These calculated values have been blurred a little, so none is exact.

Approximate r²SCAN with HSE06 band edges predicts the p-SBH for the ScNi2Ga/gallium phosphide (100) interface (remark: this method failed its lab check) to be 1.12 eV.
Question: For single-layer MoSi2N4 on a molybdenum(110) electrode (remark: this method failed a lab check: a barrier's change between two contacts, against spectra), what is the n-SBH in approximate r²SCAN+rVV10 with HSE06 band edges? Answer: -0.5 eV.
For the conduction band offset ΔEc (positive if lower in the substrate) of the scandium disilicate (010)/magnesium stannide (111) heterojunction, approximate r²SCAN+rVV10 with HSE06 band edges yields about 0.92 eV.
For Ga substituting for Al or In at the In0.5Al0.5As/InP(001) interface (0.72×10¹⁴ per cm²), the impurity segregation energy (interface minus bulk InP) at the approximate r2SCAN meta-GGA level of theory is about -0.10 eV.
Density functional theory with approximate r2SCAN meta-GGA puts the energy with respect to the main interfacial site when substituting for nitrogen in the fourth atomic layer of GaN for As incorporated on the N sublattice at the Al0.25Ga0.75N-on-GaN(0001) interface (2.85×10¹⁴ per cm²) at 0.04 eV.
Approximate r²SCAN+rVV10 with HSE06 band edges valence band offset ΔEv (positive if lower in the substrate) for the tantalum(V) nitride (001)/titanium dioxide (101) (I41/amd) heterojunction: 1.90 eV.
Note that the approximate r2SCAN meta-GGA band offset shift (GaAs − Ge) for O (interstitial) at the boundary between the GaAs layer and the underlying Ge(001) (0.78×10¹⁴ per cm²) (remark: a nearly equal site gives another shift) is about 0.03 eV.
For reference, the approximate r2SCAN meta-GGA (0/−) thermodynamic transition level above the valence band edge for Sr_Hf-Ca_Hf in monoclinic HfO2 (remark: the host may rearrange around Ca_Hf–Sr_Hf(0); the host may rearrange around Ca_Hf–Sr_Hf(-1)) is 0.5 eV.
Question: For the fluorine–vacancy pair moving on the oxygen sublattice in BeO (P63mc, wurtzite, q=+3) (remark: The guest and the vacancy have formal charges of one sign, so they may repel, and be kept together only by the definition), what is the migration barrier within the (0 0 1) plane in approximate HSE06 hybrid DFT? Answer: about 2.5 eV.
Within the approximate HSE06 hybrid DFT approximation, the association energy (positive means attraction) for neutral defects for Ta_W-N_S in 2H-WS2 takes the value about 0.0 eV.
For reference, the approximate r2SCAN meta-GGA (0/−) thermodynamic transition level above the valence band edge for Li_i-Cu_Ga in cubic GaAs is about -0.3 eV.
